Calculated results with some random noise added

Q: What does approximate HSE06 give for the point defect H_i in alpha-quartz germanium dioxide (remark: the host may rearrange around H_i(-1))?
A: The (+1/-1) transition level above the valence band is 5.01 eV.

Task: estimate the approximate HSE06 result for the La_Zr–Sc_Hf center in HZO in Pc, No. 7 (ordered alloy) (remark: the host may rearrange around La_Zr–Sc_Hf(+1)).
Answer: (+1/0) donor level above the valence band 0.95 eV

Q: What does approximate HSE06 give for Sr on Zr's site next to interstitial F in monoclinic ZrO2 in P21/c (remark: Sr_Zr–F_i(-1) can rearrange into a lower defect; the host may rearrange around Sr_Zr–F_i(-1); Sr_Zr–F_i can rearrange into a lower defect)?
A: The (-1/-3) transition level above the valence band is 2.11 eV.

Q: What does approximate HSE06 give for the N_O–Cu_i center in monoclinic hafnium oxide?
A: The (+2/+1) double donor level above the valence band is 1.56 eV.

Task: estimate the approximate HSE06 result for Zn on Al's site next to Zn on Al's site in α-Al2O3 in R-3c.
Answer: (-1/-2) double acceptor level above the valence band 1.28 eV

Q: What does approximate HSE06 give for the N_O–V_O center in hexagonal lanthanum oxide in P-3m1, No. 164 (remark: N_O–v_O(+7) has rearranged away from the named sites; N_O–v_O(+7) may not be converged; N_O–v_O(+6) has rearranged away from the named sites; N_O–v_O(+6) may not be converged; a level of N_O–v_O may be missing)?
A: The (+7/+6) transition level above the valence band is 0.87 eV.

Task: estimate the approximate HSE06 result for N on O's site next to Na on Mg's site in MgO in Fm-3m.
Answer: (0/-1) acceptor level above the valence band 1.51 eV

Q: What does approximate HSE06 give for the In_Si–Cu_i center in diamond cubic silicon in Fd-3m, No. 227 (remark: at or just beyond a band edge in HSE06)?
A: The (+1/0) donor level above the valence band is 0.43 eV.

Q: What does approximate HSE06 give for the point defect O_P in zinc blende gallium phosphide in F-43m, No. 216?
A: The (+1/0) donor level above the valence band is 1.18 eV.

Task: estimate the approximate HSE06 result for the Re_W–V_W center in 2H-tungsten disulfide in P63/mmc, No. 194.
Answer: (0/-1) acceptor level above the valence band 0 eV

Task: estimate the approximate HSE06 result for the point defect Zn_Ga in IGZO in P2/m, No. 10 (ordered alloy).
Answer: (+1/0) donor level above the valence band 0.32 eV

Q: What does approximate HSE06 give for the V_Zn–V_Zn center in B4 zinc oxide (remark: v_Zn–v_Zn(-4) may not be converged)?
A: The (-3/-4) transition level above the valence band is 2.56 eV.